Surrogate-model predictions (not simulated directly):

Compound  Symmetry  Theory  Result
As2BaNi  Cmcm, orthorhombic  ML-r2SCAN meta-GGA  Pugh ratio (K/G) 1.87
KO3Te  Pnma, orthorhombic  ML-r²SCAN+U  specific isochoric heat capacity cv at T = 298 K 0.478 J/g·K